Surrogate-model predictions

P4_2/nmc HfO2 (001) covered by Pnma LaBO3 (101) by ML-estimated r²SCAN+rVV10 → work of separation 1.68 J/m²